Compound; Method; Remark; Electron barrier [eV]
HfN(100) (Fm-3m) contact on HfO2(111) (Fm-3m); ML-r2SCAN+rVV10 with HSE06 band edges; this method failed a lab check; 0.75
Fm-3m Au(100) on Fm-3m LaP(100), fit 2; ML-r2SCAN+rVV10 with HSE06 band edges; this method failed a lab check; -0.36
Ti2AlN(0001) (P6_3/mmc) contact on La2O2S(0001) (P-3m1); ML-r2SCAN+rVV10 with HSE06 band edges; this method failed a lab check; 0.51
R-3m PtCoO2(01-12) on Pnma GeSe(100); ML-r2SCAN+rVV10 with HSE06 band edges; this method failed a lab check; 0.70
NdPt2(100) (Fd-3m) contact on Ge2As2Te5(0001) (P-3m1); ML-r2SCAN+rVV10 with HSE06 band edges; "this method failed a lab check; 4f levels left out"; 0.16
Pm-3m PrB6(111) on C2/c LuNbO4(010); ML-r2SCAN+rVV10 with HSE06 band edges; "this method failed a lab check; 4f levels left out"; 0.47
R-3m Y2C(10-14) on Pnma SrH2(001); ML-r2SCAN+rVV10 with HSE06 band edges; this method failed a lab check; 0.89
MoO2(001) (P4_2/mnm) contact on ZnGa2Te4(100) (I-4); ML-r2SCAN+rVV10 with HSE06 band edges; this method failed a lab check; 0.61